K2PtCl4 (201) [P4/mmm] with a LaRu2 (100) [Fd-3m] overlayer, lattice match 2 by ML-r²SCAN+rVV10 (remark: this method failed a lab check) -> work of separation 1.6 J/m²
Cmcm TaB(001) on Cmc21 Si2N2O(010) by ML-r²SCAN+rVV10 (remark: this method failed a lab check) -> work of separation 3.0 J/m²